At the ML-r2SCAN with HSE06 band edges level, ScZn on Si(110) (remark: this method failed a lab check) shows an electron barrier of 0.25 eV.

According to ML-r2SCAN with HSE06 band edges, the Ti<sub>3</sub>Pd<sub>5</sub>/BP(110) interface (remark: this method failed a lab check) has an electron barrier of 1.28 eV.

According to ML-r2SCAN with HSE06 band edges, the Zr<sub>2</sub>Pd/Ge(110) interface (remark: this method failed a lab check) has an electron barrier of 0.53 eV.

According to ML-r2SCAN with HSE06 band edges, the AuAl<sub>2</sub>/3C-SiC(100) interface (remark: this method failed a lab check) has an electron barrier of 0.57 eV.

According to ML-r2SCAN with HSE06 band edges, the NbRh<sub>3</sub>/O-terminated diamond(100) interface (remark: this method failed a lab check) has an electron barrier of 3.40 eV.

According to ML-r2SCAN with HSE06 band edges, the V<sub>2</sub>C/O-terminated diamond(100) interface (remark: this method failed a lab check) has an electron barrier of 3.28 eV.

At the ML-r2SCAN with HSE06 band edges level, the TiIr<sub>3</sub>/CdSe(10-10) interface (remark: this method failed a lab check) shows an electron barrier of -0.04 eV.

At the ML-r2SCAN with HSE06 band edges level, PtSb on H-terminated diamond(110) (remark: this method failed a lab check) shows an electron barrier of 4.91 eV.

According to ML-r2SCAN with HSE06 band edges, the TiPt<sub>3</sub>/ZnSe(110) interface (remark: this method failed a lab check) has an electron barrier of 0.99 eV.

At the ML-r2SCAN with HSE06 band edges level, the Ir<sub>2</sub>P/InGaP<sub>2</sub>(001) interface (remark: this method failed a lab check) shows an electron barrier of 0.79 eV.

At the ML-r2SCAN with HSE06 band edges level, Ni2In3 on diamond(001) (remark: this method failed a lab check) shows an electron barrier of 4.44 eV.

At the ML-r2SCAN with HSE06 band edges level, the La<sub>2</sub>Sn<sub>5</sub>/O-terminated diamond(100) interface (remark: this method failed a lab check) shows an electron barrier of 4.00 eV.

At the ML-r2SCAN with HSE06 band edges level, the Zr<sub>2</sub>Pd/6H-SiC(0001) interface (remark: this method failed a lab check) shows an electron barrier of 0.87 eV.

According to ML-r2SCAN with HSE06 band edges, the Sc<sub>3</sub>Si<sub>5</sub>/AlGaN<sub>2</sub>(0001) interface (remark: this method failed a lab check) has an electron barrier of 1.63 eV.

According to ML-r2SCAN with HSE06 band edges, the Gd<sub>3</sub>Si<sub>5</sub>/GaN(0001) interface (remark: this method failed a lab check; 4f levels left out) has an electron barrier of 0.60 eV.

At the ML-r2SCAN with HSE06 band edges level, the ZrIr<sub>3</sub>/Si(100) interface, with Se segregated at the interface (remark: this method failed a lab check) shows an electron barrier of 0.39 eV.

According to ML-r2SCAN with HSE06 band edges, the NbB<sub>2</sub>/AlGaN<sub>2</sub>(10-10) interface (remark: this method failed a lab check) has an electron barrier of 1.64 eV.

According to ML-r2SCAN with HSE06 band edges, ZrB2 on Si(111) (remark: this method failed a lab check) has an electron barrier of 0.41 eV.

According to ML-r2SCAN with HSE06 band edges, the LaGa<sub>2</sub>/BeTe(110) interface (remark: this method failed a lab check) has an electron barrier of 1.49 eV.

At the ML-r2SCAN with HSE06 band edges level, the NiAl/SiGe(110) interface (remark: this method failed a lab check) shows an electron barrier of 0.63 eV.

According to ML-r2SCAN with HSE06 band edges, VIr on InAlAs2(110) (remark: this method failed a lab check) has an electron barrier of 0.47 eV.

At the ML-r2SCAN with HSE06 band edges level, Nb5Te4 on SiGe(001) (remark: this method failed a lab check) shows an electron barrier of 0.65 eV.

According to ML-r2SCAN with HSE06 band edges, the LaCu<sub>2</sub>/3C-SiC(100) interface (remark: this method failed a lab check) has an electron barrier of 0.50 eV.

At the ML-r2SCAN with HSE06 band edges level, the Y<sub>2</sub>Au/AlSb(110) interface (remark: this method failed a lab check) shows an electron barrier of 0.65 eV.

According to ML-r2SCAN with HSE06 band edges, the Ta<sub>5</sub>Si<sub>3</sub>/InAlAs<sub>2</sub>(001) interface (remark: this method failed a lab check) has an electron barrier of 0.59 eV.

According to ML-r2SCAN with HSE06 band edges, the Be<sub>4</sub>B/diamond(110) interface (remark: this method failed a lab check) has an electron barrier of 4.42 eV.

At the ML-r2SCAN with HSE06 band edges level, PdBi2 on InGaP2(001) (remark: this method failed a lab check) shows an electron barrier of 0.97 eV.

According to ML-r2SCAN with HSE06 band edges, the TaB<sub>2</sub>/diamond(100) interface (remark: this method failed a lab check) has an electron barrier of 4.32 eV.

According to ML-r2SCAN with HSE06 band edges, Ru2B3 on 4H-SiC(0001) (remark: this method failed a lab check) has an electron barrier of 1.36 eV.

According to ML-r2SCAN with HSE06 band edges, the Zr<sub>2</sub>Ag/CdZnTe<sub>2</sub>(110) interface (remark: this method failed a lab check) has an electron barrier of 0.35 eV.

According to ML-r2SCAN with HSE06 band edges, ScRe2 on c-BN(110) (remark: this method failed a lab check) has an electron barrier of 2.90 eV.

According to ML-r2SCAN with HSE06 band edges, the Au<sub>3</sub>In/Ge(100) interface (remark: this method failed a lab check) has an electron barrier of 0.68 eV.